Machine-learning estimates, not calculations

| Compound | Symmetry | Case | Functional | Remark | Result |
|---|---|---|---|---|---|
| monoclinic HfO2 | - | La on Hf's site next to P on O's site | estimated HSE06 | shallow levels aren't counted | 0/-2 level, VBM-referenced 2.93 eV |
| wurtzite AlN | P63mc | B on Al's site next to Lu on Al's site | ML-predicted HSE06 | shallow levels aren't counted | transition level above valence band (+1/0) 0.84 eV |
| C | Fd-3m | Mg_C-N_i pair | estimated HSE06 | shallow levels aren't counted | 0/-1 charge-state transition energy above the VBM 2.85 eV |
| diamond cubic Si | Fd-3m | single S atom replacing Si with the Na interstitial as its nearest neighbour | ML-HSE06 | shallow levels aren't counted | transition level above valence band (+2/+1) 0.09 eV |
| cubic Sc2O3 | Ia-3 | interstitial Li next to interstitial Mn | ML-estimated HSE06 | shallow levels aren't counted | thermodynamic charge transition level (+1/0) from the valence band 4.66 eV |
| zinc-blende GaP | F-43m | complex of the Si_Ga substitutional defect and one Hf atom in place of a host Ga atom at nearest-neighbour separation | surrogate HSE06 | shallow levels aren't counted | energy of the +2/+1 transition above the valence band top 2.15 eV |
| 4H-SiC | - | first-neighbour pair formed by the C interstitial and the Bi_C substitutional defect | ML-predicted HSE06 | shallow levels aren't counted | transition level above valence band (+3/+2) 0.48 eV |
| diamond-cubic Ge | Fd-3m | B on Ge's site next to Ba on Ge's site | estimated HSE06 | shallow levels aren't counted | +1/0 thermodynamic level (from VBM) 0.17 eV |
| zinc-blende ZnS | - | Mn on Zn's site next to Ti on Zn's site | ML-HSE06 | shallow levels aren't counted | ε(+2/+1) above the valence band maximum 1.24 eV |
| α-GaN | - | one Cl atom in an interstitial position directly beside In on the Ga sublattice | estimated HSE06 | shallow levels aren't counted | position of the +1/0 level above the VBM 2.3 eV |
| Hf0.5Zr0.5O2 in hafnia's polar orthorhombic form, with Hf and Zr in alternate (001) planes | - | Hf on Zr's site next to Y on Hf's site | ML-HSE06 | shallow levels aren't counted | transition level above valence band (+1/0) 0.57 eV |
| α-quartz SiO2 | - | Hf_Si-C_i pair | ML-estimated HSE06 | shallow levels aren't counted | thermodynamic -1/-2 level above the valence band 5.64 eV |
| zinc-blende AlAs | - | Sb replacing an Al atom beside I on the As site | ML-predicted HSE06 | shallow levels aren't counted | transition level above valence band (+4/+2) 0.08 eV |
| ZB GaAs | - | first-neighbour pair formed by Zn on the Ga sublattice and the As interstitial | surrogate HSE06 | shallow levels aren't counted | (+2/+1) level measured from the valence band maximum 0.02 eV |
| α-Al2O3 | R-3c | P_O-F_i complex | ML-estimated HSE06 | shallow levels aren't counted | position of the +6/+4 level above the VBM 0.2 eV |
| bulk hexagonal BN | - | Ga occupying one N site in the first coordination shell of Al at a site normally held by B | ML-predicted HSE06 | shallow levels aren't counted | ε(+3/+2) above the valence band maximum 0.16 eV |
| wurtzite BeO | - | I atom occupying an O site next to P in place of one Be atom | surrogate HSE06 | shallow levels aren't counted | ε(+2/0) above the valence band maximum 5.38 eV |
| β-Ga2O3 | C2/m | extra, interstitial oxygen atom beside a gallium vacancy | surrogate HSE06 | shallow levels aren't counted | 0/-1 thermodynamic level (from VBM) 1.78 eV |
| rutile TiO2 | - | N interstitial and substitutional Si on the Ti site side by side | ML-predicted HSE06 | shallow levels aren't counted | energy of the 0/-1 transition above the valence band top 2.11 eV |
| bixbyite In2O3 | - | Mg substituting for In as a nearest neighbour of one Fe atom in an interstitial position | ML-HSE06 | shallow levels aren't counted | (+1/0) level measured from the valence band maximum 2.44 eV |
| hafnon (HfSiO4) | - | extra, interstitial Ni atom beside a missing Si atom | estimated HSE06 | shallow levels aren't counted | transition level above valence band (+1/0) 2.29 eV |
| cubic Y2O3 | Ia-3 | one Co atom in an interstitial position and the Y vacancy side by side | ML-predicted HSE06 | shallow levels aren't counted | E(-1/-2) − E_VBM 3.71 eV |
| rutile GeO2 | P42/mnm | nearest-neighbor pair of an extra, interstitial Be atom and Mg substituting for Ge | ML-estimated HSE06 | shallow levels aren't counted | ε(+1/0) referenced to the valence band edge 0.42 eV |
| zinc-blende InP | F-43m | F-on-P substitution with the Al-on-In substitution as its nearest neighbour | ML-HSE06 | shallow levels aren't counted | ε(+2/0) above the valence band maximum 0.94 eV |
| β-Si3N4 | - | Al on Si's site next to La on Si's site | ML-HSE06 | shallow levels aren't counted | ε(+1/0) − E_V 0.35 eV |